formula; symmetry; system; method; remark; result
AlSiP₃; Pnma; phosphorus monovacancy, at the allowed chemical potentials that minimize its formation energy; ML-r2SCAN with HSE06 band edges; further charges may be stable; E_form (E_F at midgap) 2.2 eV
Ra₂MgSn₂O₇; I222; radium monovacancy, at the allowed chemical potentials that minimize its formation energy; ML-r2SCAN with HSE06 band edges; further charges may be stable; E_form (E_F at midgap) 3.0 eV
ordered Ga₀.₂Al₀.₈Sb; Imm2; carbon on the antimony site, at the allowed chemical potentials that minimize its formation energy; ML-r2SCAN+rVV10 with HSE06 band edges; further charges may be stable; E_form (E_F at midgap) 1.4 eV
C₁₈H₂₄O₂; P1̄; carbon self-interstitial, at the allowed chemical potentials that minimize its formation energy; ML-r2SCAN with HSE06 band edges; further charges may be stable; E_form (E_F at midgap) 3.0 eV
stannite-type Cu₂CdGeTe₄; -; tin on the tellurium site, at the allowed chemical potentials that minimize its formation energy; ML-r2SCAN+rVV10 with HSE06 band edges; further charges may be stable; E_form (E_F at midgap) 1.8 eV
ordered In₀.₅Al₀.₅Sb; P4̄m2; aluminum monovacancy, at the allowed chemical potentials that minimize its formation energy; ML-r2SCAN+rVV10 with HSE06 band edges; further charges may be stable; E_form (E_F at midgap) 1.9 eV
BeSiAs₂; P4̄m2; selenium interstitial; an ML model of the study of a defect (r2SCAN, against HSE06's band edges); further charges may be stable; defect formation energy at mid-gap under the most favorable growth conditions 4.0 eV
TlRe₃Se₄Cl₂; P1̄; sulfur on the chlorine site, at the allowed chemical potentials that minimize its formation energy; ML-r2SCAN+rVV10 with HSE06 band edges; further charges may be stable; E_form (E_F at midgap) 0.7 eV
CsK₂Sb; Fm3̄m; scandium on the potassium site, at the allowed chemical potentials that minimize its formation energy; ML-r2SCAN+rVV10 with HSE06 band edges; further charges may be stable; E_form (E_F at midgap) 1.2 eV
Ca₂ZnO₃; Cmc2₁; germanium on the zinc site, at the allowed chemical potentials that minimize its formation energy; ML-r2SCAN with HSE06 band edges; further charges may be stable; E_form (E_F at midgap) 0.0 eV
Cu₂HgSiSe₂S₂; Fmm2; terbium on the mercury site, at the allowed chemical potentials that minimize its formation energy; ML-r2SCAN with HSE06 band edges; further charges may be stable; E_form (E_F at midgap) 1.1 eV
Sr₂SnO₄; P4₂/ncm; carbon interstitial; an ML model of the study of a defect (r2SCAN, against HSE06's band edges); further charges may be stable; defect formation energy at mid-gap under the most favorable growth conditions 3.1 eV